Estimated by a model fitted to DFT

Within surrogate r²SCAN+rVV10, Cm AlGa3N4(010) [wurtzite (11-20)] with a Fd-3m YIr2(100) overlayer (remark: this method failed a lab check: work of separation) is found to have a work of separation of 2.58 J m-2.
Pnnm CuSe2(010) with a Fm-3m ThGe(100) overlayer was studied in surrogate r²SCAN+rVV10, where its work of separation equals 1.77 J m-2.
Within surrogate r²SCAN+rVV10, Fm-3m Co2MnSn(110) with a Fm-3m TiC(100) overlayer is found to have a work of separation of 2.89 J m-2.
Within surrogate r²SCAN+rVV10, P-3m1 MgBr2(0001) with a C2/m Gd3BiO3(001) overlayer is found to have a work of separation of 0.38 J m-2.
Within surrogate r²SCAN+rVV10, Pm-3m ZrRu(110) on P63/mmc V2AlC(0001) is found to have a work of separation of 4.52 J m-2.
Within surrogate r²SCAN+rVV10, Fm-3m SrF2(111) with a P4/mbm V3B2(100) overlayer (remark: this method failed a lab check: work of separation) is found to have a work of separation of 0.93 J m-2.
Within surrogate r²SCAN+rVV10, the Ca(001)/SrF2(110) interface (remark: this method failed a lab check: a work of adhesion's change between two substrates) is found to have a work of separation of 0.51 J m-2.
Within surrogate r²SCAN+rVV10, Pm-3m VIr3(110) on P-4m2 CdZnTe2(100) [zincblende (110)] (remark: this method failed a lab check: work of separation) is found to have a work of separation of 2.03 J m-2.
Within surrogate r²SCAN+rVV10, Cmcm TaB(111) with a Fm-3m Cu(100) overlayer is found to have a work of separation of 3.69 J m-2.
Within surrogate r²SCAN+rVV10, Fm-3m MnS(100) with a Pnma Ni2Ge(001) overlayer (remark: this method failed a lab check: work of separation) is found to have a work of separation of 1.96 J m-2.
Pm-3m LuPd(100) with a Pm-3m YZn(100) overlayer was studied in surrogate r²SCAN+rVV10, where its work of separation equals 3.49 J m-2.
Within surrogate r²SCAN+rVV10, I4/mmm Gd2BiO2(101) on P-3m1 BaMg2P2(0001) (remark: this method failed a lab check: work of separation) is found to have a work of separation of 1.04 J m-2.
Within surrogate r²SCAN+rVV10, Fm-3m K2Pt(110) with a Pnma FeB(001) overlayer (remark: this method failed a lab check: work of separation) is found to have a work of separation of 1.45 J m-2.
F-43m InSb(110) with a Pnnm RuSb2(110) overlayer was studied in surrogate r²SCAN+rVV10, where its work of separation equals 0.73 J m-2.
Within surrogate r²SCAN+rVV10, Pm-3m TiTc(110) with an I4/mmm MoSi2(001) overlayer is found to have a work of separation of 4.67 J m-2.
Within surrogate r²SCAN+rVV10, Pnma LaGaO3(110) on I-4 InPS4(100) is found to have a work of separation of 1.08 J m-2.
Fm-3m Cu(110) with a Pnma PtSi(101) overlayer was studied in surrogate r²SCAN+rVV10, where its work of separation equals 2.87 J m-2.
Within surrogate r²SCAN+rVV10, P-3m1 Ag2F(10-10) with a P4/mbm Ta3B2(111) overlayer is found to have a work of separation of 3.42 J m-2.
Within surrogate r²SCAN+rVV10, the Ba(110)/Ni2Si(101) interface (remark: this method has passed no lab check, and failed one on pairs that react) is found to have a work of separation of 2.19 J m-2.
Within surrogate r²SCAN+rVV10, Im-3m K(100) with a Fm-3m YH2(110) overlayer is found to have a work of separation of 0.63 J m-2.
Within surrogate r²SCAN+rVV10, P4_2/mcm AgTaF6(001) with an I4/mmm Ca4P2O(001) overlayer is found to have a work of separation of 1.31 J m-2.
Within surrogate r²SCAN+rVV10, P2_1/m ZrSe3(001) with a Pm-3m HoHg(110) overlayer (remark: this method failed a lab check: work of separation) is found to have a work of separation of 1.99 J m-2.
the Pb(111)/SrVO3(110) interface was studied in surrogate r²SCAN+rVV10 (remark: this method has passed no lab check, and failed one on pairs that react), where its work of separation equals 0.51 J m-2.
Within surrogate r²SCAN+rVV10, Fm-3m CaTe(100) with a P4/mmm CoPt(101) overlayer (remark: this method failed a lab check: work of separation) is found to have a work of separation of 1.4 J m-2.
Within surrogate r²SCAN+rVV10, Pm-3m ScPt3(100) on P21/c LaTaO4(001) (remark: this method failed a lab check: work of separation) is found to have a work of separation of 1.41 J m-2.
Pnma SnSe(100) with an I4/mcm Ta2Si(101) overlayer was studied in surrogate r²SCAN+rVV10 (remark: this method failed a lab check: work of separation), where its work of separation equals 1.8 J m-2.
Within surrogate r²SCAN+rVV10, P-1 Ca2V2O7(100) with a P4_2/mnm MoO2(001) overlayer (remark: this method failed a lab check: work of separation) is found to have a work of separation of 1.59 J m-2.
Within surrogate r²SCAN+rVV10, Pnma GeSe(100) with an I4_1md NbP(101) overlayer (remark: this method failed a lab check: work of separation) is found to have a work of separation of 1.31 J m-2.
Pnma PdSi(011) with a Cmcm NbB(111) overlayer was studied in surrogate r²SCAN+rVV10, where its work of separation equals 3.55 J m-2.
Pm-3m PdCu3(100) with a P4_2/n Nb3Si(100) overlayer was studied in surrogate r²SCAN+rVV10, where its work of separation equals 3.74 J m-2.
Within surrogate r²SCAN+rVV10, P4mm PbTiO3(100) with a P6/mmm ThNi2(0001) overlayer (remark: this method failed a lab check: work of separation) is found to have a work of separation of 2.53 J m-2.
P42/nmc Nb4O5(100) on P42/mnm NiF2(110) was studied in surrogate r²SCAN+rVV10 (remark: this method failed a lab check: work of separation), where its work of separation equals 1.46 J m-2.